Estimates, from a fitted model

# ML-estimated coefficient of thermal conductivity [W/(cm K)]; ML-estimated enthalpy of formation [eV/atom]; ML-estimated CTE [10⁻⁶/K]
LaO is 0.43 -3.13 11.1
K₂YLuF₈ is 0.027 -4.02 19.1
KZnAlI₂Br₄ is 0.0051 -1.32 29.0
K₆Nb₂Ag₃Bi₃Cl₂₈ is 0.0039 -1.43 28.0
TiBi6O11 is 0.011 -1.59 11.8
CaF₁.₄I₀.₆ [Fm-3m, No. 225] is 0.028 -3.51 22.7
Sr₃GdSb₃ is 0.012 -1.21 14.5
Ge₂Ru is 0.061 -0.27 10.5
Sb₂Hg₃ is 0.051 0.03 20.3
BeAl₁.₉₈Cr₀.₀₂O₄ is 0.29 -3.42 7.3
magnesium hexafluorostannate (MgSnF₆) is 0.063 -3.20 25.6
ZnAgP [I-4c2, No. 120] is 0.017 -0.17 16.6
SnH₃GeCl₃ is 0.012 -0.58 26.6
Al(BrO3)3 [P63] is 0.022 -0.52 33.1
Bi2Cl3I6K3 is 0.0028 -1.12 32.4
IrCo2 is 0.66 0.01 10.5
Nd₀.₁₅Tb₄.₈₅O₁₀S₂Cl₃ [C2/m, No. 12] is 0.019 -2.99 13.7
Cu₀.₇₉Zn₀.₂₁Cr₂S₄ is 0.025 -0.81 9.5
K₃Bi₂Br₆Cl₃ is 0.0032 -1.38 32.6
Cu0.6528Co0.0272Ag0.3InTe2 is 0.016 -0.31 8.4
LiCa₈Ho₂B₉O₂₅ is 0.023 -3.19 9.3
Cs₂GeS₃ [C2/m, No. 12] is 0.008 -1.17 26.6
Tl₂.₈₈Cu₀.₁₂AgTe₂ is 0.0032 -0.24 22.5
CsNdPd₂O₆ is 0.030 -1.57 10.9
Mg(InTe₂)₂ is 0.014 -0.59 8.6
SrAs2O6 is 0.073 -2.05 8.7
Cs₂CoSe₂ [Ibam, No. 72] is 0.009 -1.03 25.7
Ta0.92Nb0.08C0.99 is 0.48 -0.74 7.1
Cr₀.₃Re₀.₇O₂ is 0.12 -1.82 5.4
BeAl₁.₉₉Cr₀.₀₁O₄ is 0.31 -3.43 7.5
BaTl2SnSe4 is 0.0046 -0.90 13.9
EuY₂O₄ is 0.029 -3.76 9.3